compound; space group; theory; electron effective mass m* [m_e]
Ba2GeO3; #198; ML-r2SCAN meta-GGA; 2.3
GaV6Sb3O24; #14; ML-r2SCAN+U; 3